{"compound": "amorphous Sb29Si16Zn12Te43", "method": "ML-r2SCAN+rVV10", "remark": "a learned potential made the glass", "Young's modulus E [GPa]": 27.1}
{"compound": "amorphous Ga67Zr30Y3 oxynitride with 42% N", "method": "ML-r2SCAN+rVV10", "remark": "a learned potential made the glass", "Young's modulus E [GPa]": 130}